{"formula": "SnCdRb2Se4 (101) surface", "sg": "I-42m", "case": "from the bulk band edges", "xc": "ML-hybrid DFT (HSE06)", "E_vac − E_VBM [eV]": 5.14}